Machine-learning estimates, not calculations

A Cd_Zr substitution next to an extra, interstitial Be atom in m-ZrO2 was studied in ML-predicted HSE06, where its binding energy (positive if they attract) (between neutral defects) equals 7.76 eV.